Source of all values: a machine-learned model estimating the named method's output, not calculations or measurements. Some random noise has been added.

Using ML-predicted HSE06, we find that the sequential binding energy (energy with which the preformed neutral cluster holds one further neutral interstitial) for interstitial Ag trapped by the vacancy-centred TeV cluster in Ge is 3.5 eV.
For a system consisting of tetragonal SrTiO3 containing the Zr_Ti substitutional defect and a single Sn atom replacing Ti as nearest neighbours, the ML-predicted HSE06 pair dissociation energy (energy needed to split the neutral pair into isolated neutral defects) is about 0.3 eV.
For the binding energy (cost of moving the two defects far apart, all species neutral) for a substitutional La atom in the first coordination shell of Sr on a host lattice site in germanium, the ML-predicted HSE06 value is 2.12 eV.
Density functional theory with ML-predicted HSE06 puts the pair binding energy (energy of the isolated neutral defects minus that of the neutral pair) for Cu on the Si sublattice with S occupying one Ge site as its nearest neighbour in SiGe at 2.4 eV.
Property: interfacial segregation energy; system: the Pd/SiGe(110) interface with As on the Si sublattice (remark: an idealized interface); ML-predicted r2SCAN value: about -1.0 eV.
For Cr(110) on Co2Si-type Ni2Si(100) with 1/2 ML of N where the two meet (remark: not checked against measurements), the work of separation (relaxed, with the impurity staying on whichever surface gives the lower energy) at the ML-predicted r2SCAN level of theory is 2.1 J/m².
Q: What is the ML-predicted HSE06 neutral-pair binding energy for a complex of interstitial Hf and an interstitial H atom at nearest-neighbour separation in InP (F-43m)? A: about 1.8 eV.
For reference, the ML-predicted HSE06 pair binding strength (energy by which the neutral pair lies below its separate neutral constituents) for a defect pair in ZrO2 with one Cl atom in place of a host O atom next to the O_i defect is 3.0 eV.
For a single Cu interstitial adjacent to an extra Au atom between lattice sites in Al2O3 (C2/m), we find the ML-predicted HSE06 pair dissociation energy (energy needed to split the neutral pair into isolated neutral defects) to be 2.87 eV.
In the case of the S_Si substitutional defect located at the Si(001)/amorphous Ta0.6Si0.4O2.3 boundary (remark: an idealized interface; a learned potential made the glass), the segregation energy from ML-predicted r2SCAN is -0.9 eV.
For an extra Ni atom between lattice sites at the Si(110) face beneath a layer of BaGe6 (remark: an idealized interface), the ML-predicted r2SCAN best-site segregation energy is about -0.5 eV.
According to ML-predicted r2SCAN, the dopant segregation energy for an extra F atom between lattice sites where RhSi meets SiGe(001) (remark: an idealized interface) equals -0.95 eV.
Going by ML-predicted HSE06, the binding energy (cost of moving the two defects far apart, all species neutral) for B occupying one Sr site and H at a site normally held by O in adjacent positions in the tetragonal SrTiO3 lattice should be about 0.6 eV.
If ML-predicted HSE06 is used for α-Al2O3 with Re at a site normally held by Al sitting right next to Te on the O sublattice, the resulting binding energy (cost of moving the two defects far apart, all species neutral) is 1.5 eV.
System: the Mo3Ge/Ge(110) interface with the Mg-on-Ge substitution (remark: an idealized interface); functional: ML-predicted r2SCAN; segregation energy (dopant energy at the best interface site minus that inside the semiconductor): -1.6 eV.
Modelling P at a site normally held by Si immediately neighbouring Sb substituting for Ge in SiGe (F-43m) with ML-predicted HSE06, one finds that the neutral-state binding energy is 0.14 eV.
The predicted pair dissociation energy (energy needed to split the neutral pair into isolated neutral defects) for Sc at an interstitial site with the F interstitial as its nearest neighbour in silicon, using ML-predicted HSE06, is 1.6 eV.
Using ML-predicted r2SCAN, we find that the segregation energy per dopant atom for one Nb atom in an interstitial position at the interface of Cu on Ge(001) (remark: an idealized interface) is about -2.2 eV.
